Calculated results with some random noise added

## monoclinic HfO2, vacancy on the O sublattice and Sc occupying one Hf site side by side
approximate HSE06 results
binding energy (positive if they attract) (Sc_Hf(-1) + v_O(0) → Sc_Hf–v_O(-1)): 0.34 eV

## m-ZrO2, Sc-on-Zr substitution and the Ti-on-Zr substitution on neighbouring sites
approximate HSE06 results
remark: the host may rearrange around Sc_Zr–Ti_Zr(+2); the host may rearrange around Sc_Zr(+1); the host may rearrange around Ti_Zr(+2)
binding energy when E_F lies at the host's own trapped hole's level: -0.08 eV

## TaC [Fm-3m], Ga migration by the vacancy mechanism, rock-salt, on Ta's site, paired with a vacancy of Ta
approximate r2SCAN results
remark: The lowest form has the vacancy as far from the guest as the definition allows, so they may repel, and be kept together only by the definition
energy barrier for diffusion (excluding formation) (in all three dimensions): 4.76 eV

## α-Al2O3, Ga_Al-Ti_Al pair
approximate HSE06 results
E_C − ε(-1/-3): 0.5 eV

## 2H-MoS2, complex of an empty Mo lattice site and F on the S sublattice at nearest-neighbour separation
approximate HSE06 results
binding energy (attraction positive) for F_S(0) + v_Mo(-1) → F_S–v_Mo(-1): 2.64 eV

## bixbyite In2O3, Hf on the In site beside C substituting for O
approximate HSE06 results
remark: the host may rearrange around C_O–Hf_In(+5); C_O–Hf_In(+5) may not be converged; C_O(+6) may not be converged
binding energy evaluated at mid-gap: -1.57 eV

## Y3Al5O12, In atom at an interstitial site in the +1 charge state, garnet
approximate HSE06 results
rate-limiting migration barrier (in all three dimensions): 0.15 eV

## 4H-SiC [P63mc], interstitial O and Cl on the C sublattice side by side
approximate HSE06 results
binding energy of the complex formed via Cl_C(+3) + O_i(0) → Cl_C–O_i(+3): 0.08 eV

## zinc-blende SiGe, complex of a vacant Si site and interstitial F, an ordered alloy
approximate HSE06 results
remark: v_Si–F_i(-2) can rearrange into a lower defect; F_i can rearrange into a lower defect
binding energy (positive if they attract) (v_Si(-1) + F_i(-1) → v_Si–F_i(-2)): 0.68 eV

## WC-type TaN, S substituting N and migrating via a N vacancy
approximate r2SCAN results
activation energy for migration (within the (0 0 1) plane): 5.06 eV

## HfZrO4 [Pc], Al_Hf substitutional defect directly beside Al occupying one Hf site, an ordered alloy
approximate HSE06 results
remark: the host may rearrange around Al_Hf–Al_Hf(0)
distance of the 0/-2 level below the conduction band: 4.1 eV

## fcc Ir, interstitial He atoms
approximate r2SCAN results
rate-limiting migration barrier (in all three dimensions): 0.21 eV

## wurtzite GaN, Li substituting for Ga with Zn substituting for Ga as its nearest neighbour
approximate HSE06 results
remark: the host may rearrange around Li_Ga–Zn_Ga(0)
neutral binding energy: 0.77 eV

## wurtzite ZnO [P63mc], nearest-neighbor pair of a S_O substitution and Al substituting for Zn
approximate HSE06 results
binding energy of the +1 complex: -0.44 eV

## α-quartz SiO2, nearest-neighbour pair of P at a site normally held by Si and one As atom in place of a host Si atom
approximate HSE06 results
remark: the host may rearrange around As_Si–P_Si(0)
neutral binding energy: 4.47 eV

## c-Si, Ga occupying one Si site with interstitial Si as its nearest neighbour
approximate HSE06 results
remark: Ga_Si–Si_i(+1) has rearranged away from the named sites
neutral binding energy: 2.36 eV

## rutile TiO2, Ta interstitial with charge +5
approximate r2SCAN results
remark: r2SCAN's barrier changed by -0.34 eV from the smaller supercell to the larger, so it may not be converged in the cell's size; In r2SCAN another form that isn't compact lies up to 0.2 eV below the one that the barrier counts from
kinetic barrier to long-range diffusion (within the (0 0 1) plane): 1.04 eV

## AlAs [F-43m], mobile interstitial N in the 0 charge state, zinc-blende, unpaired electrons: 1
approximate HSE06 results
migration barrier (in all three dimensions): 1.85 eV

## beta-Ga2O3 [C2/m], single Fe atom replacing Ga immediately neighbouring interstitial Li
approximate HSE06 results
binding energy, neutral complex from neutral partners: 1.25 eV

## rutile GeO2, F on O's site next to a vacancy of Ge
approximate HSE06 results
remark: the host may rearrange around F_O–v_Ge(0); F_O–v_Ge can rearrange into a lower defect; v_Ge(0) can rearrange into a lower defect; the host may rearrange around v_Ge(0); v_Ge can rearrange into a lower defect
binding energy, neutral complex from neutral partners: 3.92 eV

## InGaZnO4 [P2/m], Li_Zn-Sn_In complex, an ordered alloy
approximate HSE06 results
binding energy (positive if they attract) (Li_Zn(-1) + Sn_In(+1) → Li_Zn–Sn_In(0)): 0.23 eV

## cubic BN, nearest-neighbor pair of a hydrogen interstitial and carbon replacing a boron atom
approximate HSE06 results
energy gain upon C_B(+1) + H_i(0) → C_B–H_i(+1): 1.91 eV

## Ag [Fm-3m], vacancy-mediated Nb diffusion, fcc, on Ag's site, paired with a vacancy of Ag
approximate r2SCAN results
migration barrier (in all three dimensions): 0.92 eV